Estimates for ideal, clean interfaces

According to ML-estimated r2SCAN+rVV10, orthorhombic Mo2C(010) on rhombohedral Mo3Te4(01-12) has a work per unit area to separate the interface into two free surfaces of 1.9 J/m2.
According to ML-estimated r2SCAN+rVV10, cubic HfIr3(100) on orthorhombic BaTiO3(100) (remark: this method failed a lab check: work of separation) has a work per unit area to separate the interface into two free surfaces of 3.4 J/m2.
At the ML-estimated r2SCAN+rVV10 level, orthorhombic Cu3Al(021) on hexagonal NbN(10-10) shows a work per unit area to separate the interface into two free surfaces of 1.8 J/m2.
According to ML-estimated r2SCAN+rVV10, P41212 Ti5Si4(001) on P4/nmm AcOCl(001) (remark: this method failed a lab check: work of separation) has a work per unit area to separate the interface into two free surfaces of 0.6 J/m2.